# Neural-network predictions (not simulated directly)

[ML-r2SCAN meta-GGA] monoclinic SrMgFeNbO6 in Cc, monoclinic, (010) surface plane: surface energy = 1.20 J m-2
[ML-r2SCAN+rVV10] C16H22Br6F2Sb2Sn in P-1: me* = 2.50 m0
[ML-r2SCAN+rVV10] orthorhombic CaV2O6 in Pbcn, orthorhombic, (311) surface plane: surface energy = 0.84 J m-2
[ML-r2SCAN meta-GGA] rhombohedral NiPd6Cu in R-3m, rhombohedral: estimated E_gap = 0.00 eV